Task: estimate the ML-r²SCAN result for the (001) surface plane of bismuth titanium oxide (Bi2TiO5) (No. 11).
Answer: IP 6.06 eV

Q: What does ML-r2SCAN+rVV10 give for the (010) surface of Ga16Sn7OsO32 (Cm)?
A: The IP is 4.90 eV.

Task: estimate the ML-r2SCAN+rVV10 result for the (100) surface plane of bismuth selenide chloride (BiSeCl) (No. 12).
Answer: IP 6.47 eV

Task: estimate the ML-r2SCAN+rVV10 result for Na5Mg10In4YSe20(102) surface (No. 4).
Answer: IP 5.61 eV

Task: estimate the ML-r²SCAN result for the (001) surface plane of magnesium zinc platinum oxide (Mg3Zn5Pt4O16) (No. 3).
Answer: IP 5.60 eV

Task: estimate the ML-r2SCAN+U result for the (010) surface plane of yttrium(III) phosphate (YPO4) (No. 62).
Answer: IP 7.68 eV

Q: What does ML-r²SCAN give for the (0001) surface plane of gallium yttrium oxide (GaY7O12) (No. 148)?
A: The IP is 5.68 eV.

Task: estimate the ML-r²SCAN result for Li3TiGe2RhO9(131) surface (No. 70).
Answer: IP 5.47 eV

Task: estimate the ML-r²SCAN result for the (116) surface plane of magnesium gold sulfide (MgAu2S2) (No. 122).
Answer: IP 5.78 eV

Task: estimate the ML-r²SCAN result for Tb2ReGe3O11(010) surface (No. 9) (remark: 4f levels left out).
Answer: IP 5.20 eV

Task: estimate the ML-r2SCAN+rVV10 result for the (100) surface of PtRuN8F24 (Cmm2).
Answer: IP 8.09 eV

Q: What does ML-r2SCAN+rVV10 give for the (100) surface plane of magnesium monosulfide (MgS) (No. 225)?
A: The IP is 5.75 eV.

Q: What does ML-r2SCAN+rVV10 give for the (110) surface of Li3VO4 (P213)?
A: The IP is 6.57 eV.

Task: estimate the ML-r²SCAN result for the (01-11) surface plane of gadolinium oxysulphide (Gd2O2S) (No. 164).
Answer: IP 5.35 eV

Task: estimate the ML-r2SCAN+rVV10 result for the (10-14) surface plane of barium nickel chromium oxide (BaNiCr2O8) (No. 148).
Answer: IP 7.29 eV

Q: What does ML-r2SCAN+rVV10 give for the (001) surface of K2BaV2O7 (P-421m)?
A: The IP is 4.80 eV.

Task: estimate the ML-r2SCAN+rVV10 result for the (001) surface plane of calcium titanium oxide (Ca4Ti3O10) (No. 139).
Answer: IP 4.83 eV

Task: estimate the ML-r2SCAN+rVV10 result for the (011) surface of NbF3 (Pmmn).
Answer: IP 5.11 eV

Task: estimate the ML-r2SCAN+rVV10 result for AcYTeSeO(100) surface (No. 2).
Answer: IP 5.21 eV

Task: estimate the ML-r²SCAN result for the (01-12) surface plane of lead thorium nitride (PbThN2) (No. 166).
Answer: IP 3.69 eV

Task: estimate the ML-r²SCAN result for the (110) surface of IrF3 (Pnma).
Answer: IP 6.74 eV

Task: estimate the ML-r2SCAN+rVV10 result for the (110) surface plane of cadmium tin diarsenide (CdSnAs2) (No. 122).
Answer: IP 5.17 eV

Task: estimate the ML-r²SCAN result for the (001) surface plane of cesium calcium phosphide (CsCaP) (No. 129).
Answer: IP 1.90 eV

Q: What does ML-r²SCAN give for the (0001) surface of SrSnTe2 (R-3m)?
A: The IP is 4.73 eV.